Estimated by a model fitted to DFT

compound, symmetry, system, method, result
diamond (C), -, B_C-Sb_C complex, surrogate HSE06, binding energy (positive if they attract) (between neutral defects) 6.23 eV
"SiGe, ordered as zinc blende (the real alloy is random)", -, P on Ge's site next to interstitial N, ML-predicted HSE06, binding energy (positive if they attract) (Fermi level at the conduction band's bottom) 0.89 eV
β-Ga2O3, -, substitutional Li on the Ga site as a nearest neighbour of a single Mo atom replacing Ga, ML-HSE06, binding energy (positive if they attract) (Li_Ga(-2) + Mo_Ga(+1) → Li_Ga–Mo_Ga(-1)) 1.05 eV
bixbyite In2O3, -, one Ba atom in place of a host In atom paired with Zn on the In sublattice at nearest-neighbour distance, ML-estimated HSE06, binding energy (positive if they attract) (Ba_In(-1) + Zn_In(0) → Ba_In–Zn_In(-1)) 0.65 eV
"hafnon, HfSiO4", -, one Ti atom in place of a host Hf atom and the W-on-Hf substitution on neighbouring sites, ML-HSE06, fixed-charge binding energy for Ti_Hf(0) + W_Hf(0) → Ti_Hf–W_Hf(0) 0.22 eV
4H-SiC, -, P on C's site next to a vacancy of C, ML-HSE06, E_B (neutral) 1.81 eV
monoclinic ZrO2, -, nearest-neighbour configuration of H at an interstitial site and B substituting for Zr, estimated HSE06, binding energy (positive if they attract) (B_Zr(-1) + H_i(+1) → B_Zr–H_i(0)) 1.31 eV
"Hf0.5Zr0.5O2 in hafnia's polar orthorhombic form, with Hf and Zr in alternate (001) planes", -, beryllium atom occupying a zirconium site next to carbon at an oxygen site, ML-predicted HSE06, pair binding energy for a Fermi level at the conduction band's bottom -0.62 eV
zinc-blende GaP, -, barium substituting for gallium paired with substitutional carbon on the gallium sublattice, surrogate HSE06, "energy lowering upon pairing, Ba_Ga(-1) + C_Ga(0) → Ba_Ga–C_Ga(-1) 0.94 eV"
α-GaN, -, Se in place of one N atom beside Be substituting for Ga, ML-HSE06, "binding energy, neutral complex from neutral partners 4.03 eV"
zinc-blende InP, -, Ga on P's site next to a vacancy of In, surrogate HSE06, E_B (neutral) 2.6 eV
α-quartz SiO2, -, sulfur at an oxygen site paired with a Sr_Si substitution, surrogate HSE06, "complex binding energy, S_O(+1) + Sr_Si(0) → S_O–Sr_Si(+1) 4.74 eV"
"crystalline InGaZnO4, with Ga and Zn ordered in rows", -, one K atom in an interstitial position in the first coordination shell of Mg on the Ga sublattice, ML-predicted HSE06, binding energy (positive if they attract) (Mg_Ga(0) + K_i(+1) → Mg_Ga–K_i(+1)) 0.2 eV
monoclinic HfO2, -, Fe substituting for Hf directly beside Cu at an interstitial site, ML-predicted HSE06, fixed-charge binding energy for Fe_Hf(-1) + Cu_i(+2) → Fe_Hf–Cu_i(+1) 1.2 eV
wurtzite ZnO, P63mc, Na on Zn's site next to Ta on Zn's site, ML-estimated HSE06, stabilization energy of the pair in Na_Zn(-1) + Ta_Zn(+3) → Na_Zn–Ta_Zn(+2) 1.47 eV
tetragonal SrTiO3, -, I_O-W_Sr complex, estimated HSE06, stabilization energy of the pair in I_O(+1) + W_Sr(-1) + e⁻ → I_O–W_Sr(-1) 0.66 eV
α-Al2O3, -, Fe_Al substitutional defect directly beside the Fe-on-Al substitution, ML-estimated HSE06, stabilization energy of the pair in Fe_Al(-2) + Fe_Al(-2) → Fe_Al–Fe_Al(-4) -0.81 eV
CuAu-I ordered InGaAs2, P-4m2, "Re on Ga's site next to Si on As's site, an ordered alloy", ML-predicted HSE06, binding energy (positive if they attract) (between neutral defects) 0.98 eV
zinc-blende GaAs, F-43m, substitutional Hf on the Ga site directly beside a vacant As site, ML-HSE06, binding energy (positive if they attract) (Hf_Ga(+1) + v_As(+1) → Hf_Ga–v_As(+2)) 0.15 eV
β-Si3N4, -, Ti_Si-Be_i complex, ML-predicted HSE06, binding energy of the -1 complex 0.82 eV
h-BN, P63/mmc, Cl_N-N_B complex, ML-HSE06, binding energy evaluated at the valence band's top -0.45 eV
silicon, -, platinum at a silicon site next to a chlorine atom at an interstitial site, estimated HSE06, binding energy associated with Pt_Si(-1) + Cl_i(0) → Pt_Si–Cl_i(-1) 1.37 eV
zinc-blende GaSb, -, W on Ga's site next to interstitial N, ML-predicted HSE06, binding energy (positive if they attract) (between neutral defects) 1.27 eV
bulk 2H-WS2, -, B-on-W substitution as a nearest neighbour of one Ta atom in place of a host W atom, surrogate HSE06, binding energy (positive if they attract) (B_W(-1) + Ta_W(-1) → B_W–Ta_W(-2)) -0.37 eV